* triclinic Ba<sub>2</sub>ZnAs<sub>2</sub>O<sub>6</sub> in P1: ML-DFT-r2SCAN electron band mass 1.68 mₑ
* triclinic Cu<sub>3</sub>NiAl<sub>8</sub>Se<sub>15</sub> in P1: ML-DFT-r2SCAN formation energy -0.82 eV atom⁻¹
* Cu<sub>3</sub>TaS<sub>4</sub> (100) (P-43m) on top of YF<sub>3</sub> (010) (Pnma): ML-r2SCAN+rVV10 (remark: this method failed a lab check) work of separation per unit area 0.51 J/m2
* interface of Hg<sub>0.1875</sub>Cd<sub>0.8125</sub>Se<sub>0.875</sub>Te<sub>0.125</sub> with In<sub>x</sub>Al<sub>1−x</sub>P (x = 0.5625) grown on GaSb(110): ML-HSE06 with spin–orbit coupling (remark: this method failed a lab check) valence band offset (Hg<sub>0.1875</sub>Cd<sub>0.8125</sub>Se<sub>0.875</sub>Te<sub>0.125</sub> relative to In<sub>0.5625</sub>Al<sub>0.4375</sub>P) -0.15 eV
* In0.75Ga0.25P/Hg0.0625Cd0.9375S on InP(110): ML-HSE06 with spin–orbit coupling (remark: this method failed a lab check) valence band offset (In<sub>0.75</sub>Ga<sub>0.25</sub>P relative to Hg<sub>0.0625</sub>Cd<sub>0.9375</sub>S) 0.91 eV
* ZrTe<sub>2</sub> (0001) (P-3m1)/LiZnP (110) (F-43m) interface: ML-r2SCAN+rVV10 with HSE06 band edges (remark: this method failed a lab check) E<sub>c</sub> − E<sub>F</sub> at the interface 1.66 eV
* orthorhombic Ca<sub>4</sub>Cd<sub>3</sub>ZnHf<sub>8</sub>O<sub>24</sub> in Pmc2<sub>1</sub>: ML-DFT-r2SCAN formation energy -3.24 eV atom⁻¹
* SrF<sub>2</sub> (111) (Fm-3m)/Ca<sub>4</sub>P<sub>2</sub>O (110) (I4/mmm): ML-r2SCAN+rVV10 with HSE06 band edges valence band offset (SrF<sub>2</sub> relative to Ca<sub>4</sub>P<sub>2</sub>O) -6.58 eV